# A fitted model's guesses for known or invented materials

[ML-DFT-r2SCAN] La2Cu2O5 (Pbam): lower limit of lattice thermal conductivity = 1.2 W/m-K
[ML-DFT-r2SCAN] monoclinic PtZr2 (C2/m, No. 12): ε″ (interband, 1 eV) = 42
[ML-r²SCAN shifted to the HSE06 gap + spin-orbit coupling] K4La3RhS8 (P3m1): optical anisotropy Δn in the long-wavelength limit = 0.21
[ML-DFT-r2SCAN] orthorhombic KSnIrS4 (Imma, No. 74), at 300 K: Λ_median of heat-carrying phonons = 36 nm